Estimates, from a fitted model

ML-estimated band gap energy [electron-volts]
SrLiMn3As3 0.86
La3Ag3AsS10 1.96
CsErTe2 (No. 166) 2.42
K2Bi2V3O10 1.47
TiIrSe0.94S0.06 0.49
K0.6Cs0.4IrF6 1.68
PdGeSe4 1.19
Sc0.04AlB1.96InO6 5.70